# Output of a DFT surrogate for materials that may not exist

| compound | space group | method | result |
|---|---|---|---|
| Tl₂MgAlF₇ | Imma | ML-r²SCAN | predicted change in band gap per unit volumetric strain 0.56 eV |
| BSbO₂ | P4₂/m | ML-r²SCAN | visible light transmission (VLT) through a 10 nm film 74.3 % |